ML estimates for known or invented materials.

With ML-r2SCAN, we obtain for Hf2Nb11Ge10B4 [Fmmm] a plasma frequency of 2.63 eV. Calculations on palladium vacancy diffusion in LuPdAl [P-62m] (path: the easiest) with ML-r²SCAN on a learned potential's paths yield a migration barrier of 1.75 eV. With ML-HSE06 with spin–orbit coupling, we obtain for the InP0.25As0.75–GaSb0.875As0.125 heterointerface on GaSb(001) (remark: this method failed a lab check) a hole barrier from the first layer into the second of -0.59 eV. With ML-r²SCAN with HSE06 band edges, we obtain for gallium arsenide (001) contacted by Er5Si3 (remark: this method failed a lab check; 4f levels left out) an electron barrier of 0.29 eV. With ML-r2SCAN, we obtain for Sr3SbBO3 [P6_3/mmc] a static permittivity of 11.1. With ML-r2SCAN, we obtain for a crystalline Ta3NbN4/amorphous hafnium oxide stack, interfacial oxygen 4.5 nm⁻² (remark: a learned potential made the glass) a unrelaxed work of separation of 4.82 J/m². Calculations on SrLu2Se4(100) surface [Pnma] with ML-r2SCAN yield an ionization potential of 4.81 eV. Calculations on amorphous calcium gallium silicon hafnium oxide (Ca0.37Ga0.37Si0.2Hf0.06O1.445) with ML-r²SCAN+rVV10 (remark: a learned potential made the glass) yield a Young's modulus of 83 GPa. With ML-r2SCAN, we obtain for a neutral magnesium vacancy defect in Ta2MgRu [Fm-3m] (Mg-rich) a defect formation energy of 0.43 eV. With ML-r²SCAN+rVV10, we obtain for a zinc (0001) coating on rutile-structured germanium dioxide (110) (remark: this method failed a lab check) a work of separation of 0.81 J/m². With ML-r2SCAN, we obtain for Sc2MgCu3(110) surface [P4/mmm] a work function of 3.67 eV. Calculations on a lanthanum (001) coating on BaO-terminated barium zirconate (001) with ML-r²SCAN+rVV10 with HSE06 band edges yield an electron barrier of 0.28 eV. Calculations on Ba3FeMoO7 [I4mm] with ML-HSE06 yield an electronic permittivity of 4.75. Calculations on Sr16PrAg8Al7O32(310) surface [I4/mmm] with ML-r2SCAN yield a surface energy of 1.13 J/m². Calculations on Pm on Li's site in KLi4NbO5 [P-1] with ML-DD-RSH-CAM (remark: further charges may be stable; 4f levels left out) yield a transition level above valence band (+1/0) of 6.00 eV. With ML-r2SCAN, we obtain for beryllium telluride (001) contacted by hafnium diboride an interface energy of 1.93 J/m². Calculations on CuIn5S8 [P-42m] (at 300 K) with ML-r²SCAN+rVV10 yield an isotopically pure lattice thermal conductivity of 4.6 W/(m K). With ML-r²SCAN+U, we obtain for SrNiAuF6 [P4_2/mnm] (at 300 K) an isotopically pure lattice thermal conductivity of 1.68 W/(m K). With ML-r²SCAN+rVV10, we obtain for a tin (100) coating on N-terminated Ti3AlN (001) (remark: this method failed a lab check) a work of separation of 1.58 J/m². Calculations on BaLaTa2O3N3(01-1) surface [P1] with ML-r2SCAN yield a surface energy of 1.39 J/m². With ML-r²SCAN+rVV10, we obtain for ML WSSe (S side down) in contact with nickel disilicide (111) a unrelaxed work of separation of 0.35 J/m². With ML-r²SCAN+rVV10, we obtain for two-layer MnAs2Se6 (remark: this method failed a lab check) a work of separation of 0.301 J/m². Calculations on Ta9TiV7Si5 [P2/m] with ML-r2SCAN yield a bulk modulus of 206 GPa. Calculations on Na2Pb2US6(113) surface [C2/m] (from the bulk band edges) with ML-r²SCAN+rVV10 yield an ionization potential of 5.35 eV. With ML-r2SCAN, we obtain for Y2AlRu6Au3O18 [P2/m] a bulk modulus of 186 GPa. With ML-r²SCAN+rVV10 with HSE06 band edges, we obtain for a thallium (0001) coating on lithium phosphate (110) an electron barrier of 4.40 eV. With ML-PBE0, we obtain for Li2TiNbGe2O8(VO4) [Cc] an electronic permittivity of 3.95. Calculations on MgTe/Zn0.0625Cd0.9375Se on CdSe(001) with ML-HSE06 with spin–orbit coupling (remark: this method failed a lab check) yield an electron barrier from the first layer into the second of -1.58 eV. With ML-r2SCAN, we obtain for TiAl on diamond(110) an interface energy of 2.66 J/m². With ML-r²SCAN+rVV10, we obtain for Sr3CaSb2S [Immm] an energy of formation of -1.55 eV per atom. With ML-r²SCAN+rVV10, we obtain for C30H32Cl2Cu2N6O2Si2 [C2/m] a bulk modulus of 14.0 GPa. With ML-r2SCAN, we obtain for Na2Nb4W2O17(10-10) surface [P321] a surface energy of 0.85 J/m².